FeSe2(001) grown on Bi2Te3(0001) was studied in ML-r²SCAN+rVV10 with HSE06 band edges, where its VBM of FeSe2 relative to Bi2Te3 equals 0.17 eV.
Within ML-r²SCAN+rVV10 with HSE06 band edges, Cs2TeCl6(100) grown on AlF3(11-20) is found to have a VBM of Cs2TeCl6 relative to AlF3 of 6.51 eV.